Predictions of a model fitted to DFT for materials that may not exist.

ML-r2SCAN+rVV10 run on Cu3Au(111) on B-ended Ta2B(001) (CuAl2 structure) (remark: this method failed a lab check) finished: work of separation = 3.50 J/m²
ML-r2SCAN+rVV10 run on CuAu(101) on NiSi(111) (MnP structure) (remark: this method failed a lab check) finished: work of separation = 2.65 J/m²
ML-r2SCAN+rVV10 run on Cr(110) deposited on SnO2(101) (remark: this method failed a lab check) finished: work of separation = 3.72 J/m²
ML-r2SCAN+rVV10 run on Au(001) deposited on ScB2(10−11) (remark: this method failed a lab check) finished: work of separation = 2.98 J/m²
ML-r2SCAN+rVV10 run on RuAl(110) deposited on NaF(001) (remark: this method failed a lab check) finished: work of separation = 0.39 J/m²
ML-r2SCAN+rVV10 run on Ru(0001) deposited on Al-terminated Ti3AlC2(0001) (remark: this method failed a lab check) finished: work of separation = 4.61 J/m²
ML-r2SCAN+rVV10 run on AgMg(110) deposited on SrHfO3(001) (remark: this method failed a lab check) finished: work of separation = 1.22 J/m²
ML-r2SCAN+rVV10 run on Pd(111) deposited on ThO2(111) (remark: this method failed a lab check) finished: work of separation = 1.33 J/m²
ML-r2SCAN+rVV10 run on Pb(001) deposited on Ta2C(0001) (remark: this method failed a lab check) finished: work of separation = 2.50 J/m²
ML-r2SCAN+rVV10 run on V(110) deposited on Pd-terminated PdCoO2(0001) (remark: this method failed a lab check) finished: work of separation = 6.11 J/m²
ML-r2SCAN+rVV10 run on Sr(111) on NiSi2(111) (fluorite structure) (remark: this method failed a lab check) finished: work of separation = 2.13 J/m²
ML-r2SCAN+rVV10 run on RuAl(110) deposited on ZrO2-terminated BaZrO3(001) (remark: this method failed a lab check) finished: work of separation = 1.42 J/m²
ML-r2SCAN+rVV10 run on RuAl(110) deposited on Ti-terminated Ti2GaC(0001) (remark: this method failed a lab check) finished: work of separation = 5.09 J/m²
ML-r2SCAN+rVV10 run on Zr(0001) deposited on NbB(010) (remark: this method failed a lab check) finished: work of separation = 4.23 J/m²
ML-r2SCAN+rVV10 run on Bi(0001) on Pt2Si(101) (ThH2 structure) (remark: this method failed a lab check) finished: work of separation = 1.23 J/m²
ML-r2SCAN+rVV10 run on Co(0001) deposited on Ti-terminated Ti5Si3(10−11) (remark: this method failed a lab check) finished: work of separation = 3.94 J/m²